Predictions of a model fitted to DFT for materials that may not exist (not simulated directly)

With ML-HSE06 hybrid DFT, we obtain for C5H6F6O2 (space group P1) an electronic part of the relative permittivity (εel) of 2.0.